This document contains no calculations or measurements, only machine-learned estimates of what each named method would give. Some random noise has been added.

Property: neutral-state binding energy; system: a pair of adjacent defects in AlAs comprising O occupying one As site and the Ca_Al substitutional defect; estimated HSE06 value: 2.88 eV.
With the estimated HSE06 functional, the pair binding energy for the V_Zn defect adjacent to N at a site normally held by Se in ZnSe (F-43m) (remark: all defects neutral) works out to about 0.0 eV.
Density functional theory with estimated HSE06 puts the neutral-state binding energy for litharge-type SnO containing B occupying one Sn site and a single Co interstitial as nearest neighbours at about -0.1 eV.
At the estimated HSE06 level, the neutral binding energy (referenced to the two isolated neutral defects, positive if pairing is favoured) for Bi substituting for N paired with a single Cd atom replacing Ga at nearest-neighbour distance in GaN (P63mc) is 1.1 eV.
Note that the estimated HSE06 pair binding energy (energy of the isolated neutral defects minus that of the neutral pair) for the S interstitial and substitutional Pd on neighbouring sites in C is 4.1 eV.
Applied to the nearest-neighbour configuration of an interstitial F atom and interstitial F in zinc-blende InP (remark: all defects neutral), estimated HSE06 gives the defect-defect binding energy as 0.6 eV.
Within the estimated HSE06 approximation, the defect binding energy (pair and separate parts all uncharged, positive means bound) for one Cl atom in place of a host C atom and one Cl atom in place of a host C atom in adjacent positions in the SiC (P63mc) lattice takes the value about 0.21 eV.
According to estimated HSE06, the binding energy for substitutional Zr on the La site next to an interstitial S atom in La2O3 (remark: all defects neutral) equals 4.1 eV.
